Properties predicted by machine learning (not simulated directly):

CsOsWO6 [I-42m] / ML-HSE06 / high-frequency dielectric constant: 6.15
Al3Sc(111)/tungsten carbide-type TaN(10−10) / ML-r2SCAN+rVV10 (remark: this method failed a lab check) / interfacial work of separation: 2.27 J m-2